Estimates, from a fitted model

Columns: ML-estimated total thermal conductivity [W/(m K)]; ML-estimated formation enthalpy [eV/atom]
AgGa5Te8 | 1.54 -0.42
Cd0.93Ni0.07Te | 1.68 -0.45
HfHgO3 | 3.22 -2.44
CaCu2SnS4 | 1.59 -0.90
C2KO6V | 3.57 -2.00
Cd0.4Zn0.6Se (F-43m) | 3.45 -0.78
BiK0.96Cs0.04O2 | 1.43 -1.47
Y2Se2S | 2.48 -2.26
SeS3 | 2.02 0.00
YLiP | 14.7 -1.26
NaIn6Cr2LuO17 | 2.22 -2.06
I3Li2Na | 0.77 -1.43
SmCoSi2O7 | 2.73 -2.96
Te0.95Cu0.05CO3 | 2.27 -1.10
LaNiBi | 1.79 -0.80
Sm2Er2Lu2Si6O21 (C2/m) | 3.50 -3.55
CuSn1.23Co0.77S4 | 1.49 -0.54
Cs2LuAl3Hg3S10 | 0.464 -1.18
CaLi2ZrF8 | 2.50 -3.84
Pt(NO3)2 | 4.29 -0.30
Sm2CuIrS6 | 1.95 -1.36
LiNdS2 | 1.99 -2.06
AgNdTe2 | 0.89 -1.10
NiSbIr | 15.9 -0.23